Machine-learning estimates, not calculations

Q: What does ML-r2SCAN+rVV10 give for a film of Fm-3m Al(100) on Cmce Ba5Sb4(100) (remark: this method failed a lab check: work of separation)?
A: The work of interfacial separation is 1.21 J/m2.

Task: estimate the ML-r2SCAN+rVV10 result for the YB6(111)/Ga(010) interface (remark: this method has passed no lab check, and failed one on pairs that react).
Answer: work of separation (WoS) 1.22 J/m2

Q: What does ML-r2SCAN+rVV10 give for a film of Fm-3m LaMg3(110) on Pm-3m TaIr3(110)?
A: The work of interfacial separation is 4.03 J/m2.

Q: What does ML-r2SCAN+rVV10 give for a film of P4/mmm MnPt(001) on R-3m PtTe(0001)?
A: The work of interfacial separation is 1.91 J/m2.

Task: estimate the ML-r2SCAN+rVV10 result for a film of Fm-3m ThN(100) on P4/nmm WO3(001) (remark: this method failed a lab check: work of separation).
Answer: work of interfacial separation 2.6 J/m2

Q: What does ML-r2SCAN+rVV10 give for a film of Pm-3m YbPd(111) on Fm-3m Co2FeAl(110)?
A: The work of interfacial separation is 2.82 J/m2.

Task: estimate the ML-r2SCAN+rVV10 result for P63/mmc Ti2GaC(0001) on R-3m SmSI(0001) (remark: this method failed a lab check: work of separation).
Answer: work of interfacial separation 1.15 J/m2

Task: estimate the ML-r2SCAN+rVV10 result for a film of Pm-3n V3Ge(100) on R-3m LiRhO2(10-14) (remark: this method failed a lab check: work of separation).
Answer: work of interfacial separation 3.3 J/m2

Task: estimate the ML-r2SCAN+rVV10 result for a film of Pnma Ir2Si(100) on Im-3m W(110).
Answer: work of interfacial separation 5.49 J/m2

Task: estimate the ML-r2SCAN+rVV10 result for a film of Pm-3m SrMg(111) on P312 SrGeTeO6(0001) (remark: this method failed a lab check: work of separation).
Answer: work of interfacial separation 1.52 J/m2

Q: What does ML-r2SCAN+rVV10 give for a film of R-3m Bi(01-12) on P-3m1 La2O2S(0001) (remark: this method failed a lab check: work of separation)?
A: The work of interfacial separation is 0.36 J/m2.

Q: What does ML-r2SCAN+rVV10 give for a film of Fm-3m LaMg3(111) on R-3m Th3N4(0001) (remark: this method failed a lab check: work of separation)?
A: The work of interfacial separation is 1.39 J/m2.

Q: What does ML-r2SCAN+rVV10 give for a film of P6/mmm YGa2(10-11) on Pm-3m TlBr(110) (remark: this method failed a lab check: work of separation)?
A: The work of interfacial separation is 0.8 J/m2.

Task: estimate the ML-r2SCAN+rVV10 result for a film of P2_1/m NbSe3(001) on Pm-3m TiRu(110).
Answer: work of interfacial separation 2.66 J/m2

Q: What does ML-r2SCAN+rVV10 give for Cmcm Y3Ge4(001) on Pm-3m SrTiO3(110) (remark: this method failed a lab check: work of separation)?
A: The work of interfacial separation is 1.99 J/m2.

Q: What does ML-r2SCAN+rVV10 give for a film of P-3m1 Rb2PtC2(10-10) on R-3c NaNO3(10-14)?
A: The work of interfacial separation is 0.37 J/m2.

Task: estimate the ML-r2SCAN+rVV10 result for a film of R-3c AlF3(10-14) on Fddd Ag2SeO4(011).
Answer: work of interfacial separation 0.76 J/m2

Q: What does ML-r2SCAN+rVV10 give for the baddeleyite-type ZrO2(−111)/Ce(111) interface (remark: this method failed a lab check: a work of adhesion's change between two substrates)?
A: The work of separation (WoS) is 1.8 J/m2.

Q: What does ML-r2SCAN+rVV10 give for a film of P6_3/mmc Ti2AlN(0001) on Immm V3B4(001)?
A: The work of interfacial separation is 4.78 J/m2.

Task: estimate the ML-r2SCAN+rVV10 result for Pmmn Cu3Ge(100) on R-3c NdAlO3(10-11) (remark: this method failed a lab check: work of separation).
Answer: work of interfacial separation 0.76 J/m2

Q: What does ML-r2SCAN+rVV10 give for a film of Fm-3m VH2(111) on Fm-3m Fe3Si(111)?
A: The work of interfacial separation is 3.15 J/m2.

Task: estimate the ML-r2SCAN+rVV10 result for a film of P-31c Ti6O(0001) on P-31m Li2ZrF6(10-10) (remark: this method failed a lab check: work of separation).
Answer: work of interfacial separation 0.73 J/m2

Q: What does ML-r2SCAN+rVV10 give for a film of Cmme Pb2OClF(010) on F-43m GaAs(110)?
A: The work of interfacial separation is 0.57 J/m2.

Q: What does ML-r2SCAN+rVV10 give for I4/mmm Na2HgO2(001) on P63/mmc BN(0001)?
A: The work of interfacial separation is 0.31 J/m2.